Values estimated by a neural network for known or invented materials (not first-principles results).

KTlLa₄O₄Te₃(1 0 0) slab (I4mm), from the bulk band edges
functional: ML-DFT (r2SCAN)
ionization potential (IP): 3.63 eV

As impurity in Cu at T = 650 K
functional: ML-DFT (r2SCAN)
GB segregation free energy: -0.60 eV